Rough figures, taken from calculations and perturbed at random

At the approximate r2SCAN level, the La_B–V_B complex carrying total charge -3 in BAs in F-43m (zinc-blende) shows a migration barrier (in all three dimensions) of 2.47 eV.

At the approximate r2SCAN level, interstitial Na diffusion in YOF in R-3m (rhombohedral, charge +1) shows a migration barrier (within the (0 0 1) plane) of 3.72 eV.